amorphous Fe51P49 oxide was studied in ML-r2SCAN+rVV10 (remark: a learned potential made the glass), where its E-modulus equals 62 GPa.